According to ML-HSE06, Sn substituting for Cd (Sn_Cd) in magnesium zinc cadmium sulfide Mg₈Zn₂Cd₃S₁₃ (Fdd2) (remark: further charges may be stable) has a donor ionization energy (+1/0) of 1.71 eV.

According to ML-r²SCAN with HSE06 band edges, the Li interstitial (Liᵢ) in orthorhombic Ca₂Sn (remark: further charges may be stable) has a donor ionization energy (+1/0) of 0.03 eV.

According to ML-r²SCAN+rVV10 with HSE06 band edges, F on Se's site in Cd3BeSe4 (P-43m) (remark: further charges may be stable) has a donor ionization energy (+1/0) of 0.49 eV.

At the ML-HSE06 level, Cr substituting for Si (Cr_Si) in Cd₃SiO₅ (P4/nmm) (remark: further charges may be stable) shows a donor ionization energy (+1/0) of 0.90 eV.

According to ML-r²SCAN with HSE06 band edges, Mn substituting for Mg (Mn_Mg) in orthorhombic cordierite Mg₂Al₄Si₅O₁₈ (remark: further charges may be stable) has a donor ionization energy (+1/0) of 4.86 eV.

At the ML-DD-RSH-CAM level, the H interstitial (Hᵢ) in β-AgAlO₂ (remark: further charges may be stable) shows a donor ionization energy (+1/0) of 0.35 eV.

According to ML-r²SCAN with HSE06 band edges, N substituting for O (N_O) in ordered In₁.₅Al₀.₅O₃ (R3̄) (remark: further charges may be stable) has a donor ionization energy (+1/0) of 2.18 eV.

At the ML-HSE06 level, F vacancy in NbAgS2F2 (P21) (remark: further charges may be stable) shows a donor ionization energy (+1/0) of 0.97 eV.